| crystal | method | interface energy [J m-2] |
|---|---|---|
| YNi5 on InGaAs2(110) | ML-r2SCAN meta-GGA | 0.11 |
| NbSn₂ on InGaAs₂(110) | ML-r2SCAN meta-GGA | 0.82 |
| Sb on GaAs(110) | ML-r2SCAN meta-GGA | 0.61 |
| Nb₃Ga on AlGaAs₂(001) | ML-r2SCAN meta-GGA | 0.60 |